Formula  Symmetry  Case  Method  Remark  Result
PoTe2  P63mc  -  ML-optB86b-vdW  -  predicted electronic band gap 0.20 eV
ZrSe$_3$ (01$\bar{1}$2) surface  P$\bar{3}$m1, no. 164  -  ML-r2SCAN+rVV10  -  VBM depth below vacuum 5.37 eV
Ge$_{17}$Te$_{20}$Se$_6$S$_{57}$ glass  -  -  ML-r2SCAN+rVV10  a learned potential made the glass  E-modulus 14.5 GPa
CaB$_3$N (11$\bar{2}$) surface  P2$_1$/c, no. 14  -  ML-DFT-r2SCAN  -  surface energy 1.46 J m-2
S$_2$Cu$_3$  P4/nmm, no. 129  Cu and S on each other's sites, charge: 0  ML-DFT-r2SCAN  -  site-exchange energy for two neighboring atoms 2.38 eV
Cc Cu2SiSe3(010) on Pbca HfO2(001), fit 3  -  -  ML-r2SCAN+rVV10 with HSE06 band edges  -  valence band offset E$_v$(film) − E$_v$(substrate) 3.99 eV
LuMg$_2$N$_2$ (0001) surface  P$\bar{3}$m1, no. 164  -  an ML model of the study of adsorption in HSE06 (starting from r2SCAN's structures)  -  hydrogen adsorption energy calculated with the HSE06 hybrid functional -0.85 eV
(SiO$_2$)$_{0.649}$(GeO$_2$)$_{0.223}$(Al$_2$O$_3$)$_{0.064}$(ZrO$_2$)$_{0.064}$ glass  -  -  ML-DFT-r2SCAN  a learned potential made the glass  total dielectric constant (electronic + ionic) 4.90
ZnWO$_3$  C2/m, no. 12  -  ML-r2SCAN+U  without LO-TO splitting  highest optical phonon frequency at Γ 801 cm⁻¹
In$_{15}$Ga$_{13}$Te$_{72}$ glass  -  -  ML-DFT-r2SCAN  a learned potential made the glass  total dielectric constant (electronic + ionic) 25.2
Ga$_{23}$Ge$_4$Te$_{73}$ glass  -  -  ML-r2SCAN with HSE06's shift  a learned potential made the glass; this method failed a lab check  predicted Tauc bandgap E$_g$ 0.70 eV
1L-InSe contacted by NiAl (110)  -  -  ML-r2SCAN+rVV10 with HSE06 band edges  this method failed a lab check  electron Schottky barrier 0.49 eV
Sc$_{24}$Nb$_{18}$B$_{58}$ glass  -  -  ML-DFT-r2SCAN  a learned potential made the glass  volumetric mass density 4.83 g/cm³
Ca$_2$BaBr$_6$  P$\bar{3}$1m, no. 162  -  ML-r2SCAN+rVV10  -  m$_h$* 2.26 m₀
β-Al0.25Ga1.75O3/β-Al1.25In0.25Ga0.5O3 on β-Al0.75In0.25GaO3(010)  -  -  an ML model of a dielectric-dependent hybrid with spin–orbit coupling  this method failed a lab check  conduction band offset E$_c$(second layer) − E$_c$(first layer) 0.50 eV
amorphous Zn35Fe31Mg21Zr13 oxynitride with 50% N  -  -  ML-r2SCAN with HSE06's shift  a learned potential made the glass; this method failed a lab check  predicted Tauc bandgap E$_g$ 2.83 eV